Surrogate-model predictions

We ran ML-predicted DFT-HSE06 on W on Ga's site next to interstitial Cl in wurtzite GaN (P63mc) and found that its binding energy (positive if they attract) (W_Ga(+3) + Cl_i(+1) → W_Ga–Cl_i(+4)) is -1.25 eV. When a complex of Ti at the Ga position and an interstitial Cl atom in monoclinic gallium(III) oxide is calculated with ML-DFT-HSE06, the binding energy (positive if they attract) (between neutral defects) is 0.77 eV. We ran ML-estimated DFT-r2SCAN on Mg_i migration in 4H-silicon carbide (doubly positive) and found that its migration barrier is 2.46 eV. When a complex of La at the Zr position and an interstitial Cr atom in ordered Hf0.5Zr0.5O2 (No. 7) (chemically ordered alloy) is calculated with ML-estimated DFT-HSE06, the binding energy (positive if they attract) (La_Zr(-1) + Cr_i(+4) → La_Zr–Cr_i(+3)) is 0.95 eV. When a complex of Li at the Si position and an interstitial C atom in beta-silicon nitride is calculated with ML-predicted DFT-HSE06 (remark: shallow levels aren't counted), the transition level above valence band (-1/-2) is 3.25 eV. When a complex of Ba at the Hf position and Re at the Hf position in m-hafnia is calculated with ML-estimated DFT-HSE06 (remark: shallow levels aren't counted), the transition level above valence band (0/-1) is 3.07 eV. When a complex of a Si antisite on the O site and the O vacancy in alpha-quartz silicon dioxide is calculated with ML-DFT-HSE06, the binding energy (positive if they attract) (Si_O(-2) + v_O(0) → Si_O–v_O(-2)) is 1.35 eV. When B on Al's site next to a vacancy of Al in α-Al2O3 (R-3c) is calculated with ML-DFT-HSE06 (remark: shallow levels aren't counted), the transition level below conduction band (+1/0) is 7.02 eV. We ran ML-predicted DFT-HSE06 on As on In's site next to F on P's site in zinc-blende InP (F-43m) and found that its binding energy (positive if they attract) (between neutral defects) is 1.53 eV. When a complex of Re at the Ti position and an interstitial Mn atom in rutile titania is calculated with ML-estimated DFT-HSE06, the binding energy (positive if they attract) (Re_Ti(+2) + Mn_i(+1) → Re_Ti–Mn_i(+3)) is 0.25 eV. We ran surrogate DFT-HSE06 on a complex of an interstitial Li atom and interstitial Si in diamond cubic silicon and found that its binding energy (positive if they attract) (between neutral defects) is 1.2 eV. When a complex of La at the W position and Ti at the W position in 2H-tungsten disulphide is calculated with estimated DFT-HSE06 (remark: shallow levels aren't counted), the transition level above valence band (+1/0) is 0.04 eV.